Surrogate-model predictions

With ML-predicted DFT-HSE06, we obtain for the potassium–phosphorus complex (K_Mo–P_S) in 2H-MoS2 [#194] a binding energy (positive if they attract) (Fermi level at the conduction band's bottom) of -0.9 eV. Calculations on Mn on Hf's site next to N on O's site in HfZrO4 [Pc] (an ordered alloy) with ML-predicted DFT-HSE06 yield a binding energy (positive if they attract) (Mn_Hf(0) + N_O(+1) → Mn_Hf–N_O(+1)) of 1.4 eV. Calculations on the boron–carbon complex (B_Al–C_i) in w-AlN with ML-estimated DFT-HSE06 yield a binding energy (positive if they attract) (Fermi level at the conduction band's bottom) of 1.47 eV. Calculations on the scandium–vacancy complex (Sc_Si–V_O) in α-quartz SiO2 with estimated DFT-HSE06 yield a binding energy (positive if they attract) (between neutral defects) of 2.83 eV. Calculations on the indium–phosphorus complex (In_C–P_C) in diamond (C) with estimated DFT-HSE06 yield a binding energy (positive if they attract) (between neutral defects) of 2.9 eV. Calculations on the barium–selenium complex (Ba_Zn–Se_S) in zinc blende ZnS with ML-DFT-HSE06 yield a binding energy (positive if they attract) (Ba_Zn(0) + Se_S(+1) → Ba_Zn–Se_S(+1)) of 0.23 eV. Calculations on Al on Zn's site next to Zr on In's site in InGaZnO4 [P2/m] (an ordered alloy) with estimated DFT-HSE06 yield a binding energy (positive if they attract) (Al_Zn(+1) + Zr_In(+1) → Al_Zn–Zr_In(+2)) of -0.21 eV. Calculations on Pd on Si's site next to a vacancy of Si in 4H-SiC [P63mc] with surrogate DFT-HSE06 yield a binding energy (positive if they attract) (Fermi level at the conduction band's bottom) of -1.27 eV. Calculations on the sulfur–hydrogen complex (S_O–H_i) in polar orthorhombic HfO2 [#29] with estimated DFT-HSE06 yield a binding energy (positive if they attract) (S_O(0) + H_i(-1) → S_O–H_i(-1)) of 0.41 eV. Calculations on the nitrogen–sodium complex (N_Se–Na_i) in 2H-WSe2 with ML-DFT-HSE06 yield a binding energy (positive if they attract) (N_Se(-1) + Na_i(+1) → N_Se–Na_i(0)) of 0.59 eV. With ML-predicted DFT-HSE06, we obtain for Ti on Al's site next to a vacancy of O in rhombohedral LaAlO3 [R-3c] a binding energy (positive if they attract) (Ti_Al(+1) + v_O(+2) → Ti_Al–v_O(+3)) of -0.25 eV. Calculations on the gallium–oxygen complex (Ga_N–O_N) in wurtzite GaN with surrogate DFT-HSE06 yield a binding energy (positive if they attract) (Ga_N(-1) + O_N(+1) → Ga_N–O_N(0)) of 0.54 eV. Calculations on B on Ge's site next to W on Ge's site in diamond-cubic Ge [Fd-3m] with ML-estimated DFT-HSE06 yield a binding energy (positive if they attract) (B_Ge(-1) + W_Ge(+1) → B_Ge–W_Ge(0)) of 0.23 eV. Calculations on the lithium–sodium complex (Li_i–Na_i) in β-Ga2O3 [#12] with estimated DFT-HSE06 yield a binding energy (positive if they attract) (between neutral defects) of -0.19 eV. With ML-estimated DFT-HSE06, we obtain for the arsenic–scandium complex (As_Si–Sc_Zr) in zircon-type ZrSiO4 a binding energy (positive if they attract) (As_Si(+1) + Sc_Zr(0) → As_Si–Sc_Zr(+1)) of 0.12 eV. Calculations on the potassium–lithium complex (K_i–Li_i) in tetragonal SnO with ML-estimated DFT-HSE06 yield a binding energy (positive if they attract) (K_i(+1) + Li_i(+1) → K_i–Li_i(+2)) of -0.08 eV.